triclinic LiGeBS₄ [P-1] by ML-DFT (r2SCAN) → static k value 7.7
ErFeTeO6 [P-31c] by ML-hybrid DFT (HSE06) → electronic dielectric constant 3.96
Mg2Sc3BeCu3S9 [I-4] by ML-hybrid DFT (HSE06) → predicted bandgap energy 2.66 eV
orthorhombic Zn₂Sb₃AsSe₁₀ [Pmmm] by ML-r²SCAN+rVV10 (remark: without LO-TO splitting) → ω_max(Γ) 253 cm⁻¹